Estimates from a network trained on simulations (not calculations).

According to ML-r2SCAN, Ti6NiP2 (space group P-62m) has a free-carrier plasma frequency of 2.88 eV.
At the ML-r2SCAN+rVV10 level, antimony-tellurium-selenium glass (30 at.% Sb, 21 at.% Te and 49 at.% Se) (remark: a learned potential made the glass) shows an E_form of -0.09 eV/atom.
According to ML-r2SCAN with hybrid band edges, the a-Hf0.8Sr0.2O1.54N0.17/GaN interface (remark: a learned potential made the glass; this method failed a lab check) has an electron tunneling barrier of 1.84 eV.
At the ML-r2SCAN+rVV10 with HSE06 band edges level, S on the Ca site (SCa) in SrCaS2 (space group P4/mmm) (remark: further charges may be stable) shows a (+/0) donor level above the valence band of 0.65 eV.
According to ML-r2SCAN+rVV10 with HSE06 band edges, Pnma TiSi(210) on Pnma CuSbS2(001) (remark: this method failed a lab check) has a Schottky barrier to the conduction band of 0.56 eV.
According to ML-HSE06, Sm2MgZrO6 (space group Immm) (remark: without LO-TO splitting) has a maximum zone-center phonon frequency (no LO-TO splitting) of 722 cm⁻¹.
According to ML-r2SCAN+U, the (031) surface of TlIn2Ga2BiO9 (space group Pm) (from the bulk band edges) has a valence band maximum below the vacuum level of 6.61 eV.
According to ML-HSE06 + spin-orbit coupling, a Si0.125Ge0.875/Si0.5Ge0.5 heterostructure grown on Si0.75Ge0.25(110) (remark: this method failed a lab check) has a conduction band offset Ec(Si0.5Ge0.5) − Ec(Si0.125Ge0.875) of -0.07 eV.